At the ML-r²SCAN level, SrPt4Zn8 in I4/mmm shows a mean atomic volume of 16.4 Å^3/atom.